{"compound": "K2GeBr2Cl2", "space_group": "Cm", "method": "ML-HSE06", "predicted bandgap energy [eV]": 2.57}
{"compound": "Al₃In₃Ga₂As₈", "space_group": "R3c", "system": "point defect As_In, at the allowed chemical potentials that minimize its formation energy", "method": "ML-r2SCAN with HSE06 band edges", "remark": "further charges may be stable", "formation energy with the Fermi level at midgap [eV]": 1.32}
{"compound": "rock salt-structured SrO(001)–Ta(110) interface", "method": "ML-r2SCAN+rVV10", "remark": "this method failed a lab check", "interface separation energy [J m-2]": 1.27}
{"compound": "C14H15FN4O4", "space_group": "P-1", "system": "(001) surface", "method": "ML-r²SCAN", "E_surf [J m-2]": 0.08}
{"compound": "Ca₅CuZn₂(110)", "space_group": "I4/mcm", "method": "ML-r²SCAN", "WF [eV]": 2.78}
{"compound": "amorphous 65.1ZrO₂·18.3Ta₂O₅·16.6SiO₂", "method": "ML-r2SCAN+rVV10", "remark": "a learned potential made the glass", "ρ [g/cc]": 5.87}
{"compound": "La₁₃Zn₆Sn₃Rh₃", "space_group": "P4/mmm", "method": "ML-r²SCAN", "bulk modulus B_0 [GPa]": 56}
{"compound": "Co₂MnAl(111)/InS(010) interface", "method": "ML-r2SCAN+rVV10", "remark": "this method failed a lab check", "work of separation per unit area [J m-2]": 2.83}